Estimates for ideal, clean interfaces

[estimated r²SCAN+rVV10] P63/mmc Ta4AlC3(0001) on I4/mcm Zr2Si(001): separation work = 3.9 J/m²
[estimated r²SCAN+rVV10] Fm-3m MgSe(100) on R-3m NaLuS2(10-14): separation work = 1.14 J/m²
[estimated r²SCAN+rVV10] I4₁/amd YSi₂(103) on a P6₃/mmc RhTe(101̄0) substrate: separation work = 1.43 J/m²
[estimated r²SCAN+rVV10] P6/mmm SrAg₅(101̄0) on an I4₁/a BaMoO₄(101) substrate (remark: this method failed a lab check: work of separation): separation work = 0.84 J/m²
[estimated r²SCAN+rVV10] F4̄3m CdS(100) on a Fm3̄m SrF₂(110) substrate: separation work = 0.68 J/m²
[estimated r²SCAN+rVV10] film of Hf(0001) on WSi-ended W5Si3-structured W₅Si₃(110) (remark: this method has passed no lab check, and failed one on pairs that react): ideal work of separation (W_sep) = 4.4 J/m²
[estimated r²SCAN+rVV10] P3₁21 Te(101̄0) on a Fm3̄m SrO(100) substrate: separation work = 0.41 J/m²
[estimated r²SCAN+rVV10] P6₃/mmc PtSb(101̄0) on an I4/mmm TaNi₂(001) substrate: separation work = 2.75 J/m²
[estimated r²SCAN+rVV10] Pm3̄m Ni₃Ge(110) on an Im3̄m Mo(110) substrate: separation work = 5.13 J/m²
[estimated r²SCAN+rVV10] P4/mmm Ba₂Nb₅O₉(001) on an Ima2 Ba₂In₂O₅(100) substrate (remark: this method failed a lab check: work of separation): separation work = 2.07 J/m²
[estimated r²SCAN+rVV10] Pnma YF₃(101) on an I4₁/a SrWO₄(112) substrate: separation work = 1.1 J/m²
[estimated r²SCAN+rVV10] I4/mcm Ta2B(211) on Fm-3m CaSe(100) (remark: this method failed a lab check: work of separation): separation work = 1.36 J/m²
[estimated r²SCAN+rVV10] Fm3̄m PaN(100) on an I4₁/amd MoB(001) substrate: separation work = 3 J/m²
[estimated r²SCAN+rVV10] P4₂/mnm MnF₂(110) on a P3̄1m Li₂ZrF₆(101̄0) substrate: separation work = 0.49 J/m²
[estimated r²SCAN+rVV10] Pnnm FeP2(101) on F-43m AlAs(100): separation work = 2.21 J/m²
[estimated r²SCAN+rVV10] CuPd(110) on MgF2(110) (rutile structure) (remark: this method failed a lab check: a work of adhesion's change between two substrates): ideal work of separation (W_sep) = 0.61 J/m²
[estimated r²SCAN+rVV10] P4/nmm Ta₂Se(001) on a Pnma BaBr₂(101) substrate (remark: this method failed a lab check: work of separation): separation work = 0.26 J/m²
[estimated r²SCAN+rVV10] P4/mmm FePt(101) on a P6₃/mmc BaNiO₃(101̄0) substrate (remark: this method failed a lab check: work of separation): separation work = 0.93 J/m²
[estimated r²SCAN+rVV10] P63/mmc CrSb(0001) on P21/m NbSe3(001): separation work = 1.29 J/m²
[estimated r²SCAN+rVV10] Pm3̄m FeCo(110) on a P6₃mc CdS(101̄0) substrate (remark: this method failed a lab check: work of separation): separation work = 1.56 J/m²
[estimated r²SCAN+rVV10] P63/mmc Co(10-10) on P-62m Pt2Ge(11-21): separation work = 3.24 J/m²
[estimated r²SCAN+rVV10] Fm3̄m Co(110) on a P6₃mc CdBr₂(0001) substrate (remark: this method failed a lab check: work of separation): separation work = 0.54 J/m²
[estimated r²SCAN+rVV10] Pm-3m SrTiO3(110) on Cmc21 BaZnF4(110): separation work = 1.21 J/m²
[estimated r²SCAN+rVV10] Fd-3m LuRh2(100) on P63/mmc TlInS2(10-10) (remark: this method failed a lab check: work of separation): separation work = 2.08 J/m²
[estimated r²SCAN+rVV10] Fm3̄m TbAs(100) on a Pm3̄m NbO(100) substrate: separation work = 2.7 J/m²
[estimated r²SCAN+rVV10] F4̄3m GaP(110) on a Pm3̄m K₃AuO(110) substrate: separation work = 0.5 J/m²
[estimated r²SCAN+rVV10] film of Be(0001) on Ti-ended 211 MAX-structured Ti₂AlN(0001) (remark: this method has passed no lab check, and failed one on pairs that react): ideal work of separation (W_sep) = 4.61 J/m²
[estimated r²SCAN+rVV10] P6̄2m Pt₂Ge(101̄0) on a P4₂/mnm IrO₂(100) substrate: separation work = 2.38 J/m²
[estimated r²SCAN+rVV10] Pm3̄m HfRu(100) on a R3̄m NaTlO₂(101̄4) substrate (remark: this method failed a lab check: work of separation): separation work = 4.8 J/m²
[estimated r²SCAN+rVV10] P6₃/mmc MoS₂(0001) on a Fm3̄m RbH(100) substrate: separation work = 0.31 J/m²
[estimated r²SCAN+rVV10] P6₃/mmc Cd(101̄0) on a P4mm BaTiO₃(110) substrate (remark: this method failed a lab check: work of separation): separation work = 0.75 J/m²
[estimated r²SCAN+rVV10] Fm-3m Cu(111) on Fm-3m Na2Te(111) (remark: this method failed a lab check: work of separation): separation work = 0.65 J/m²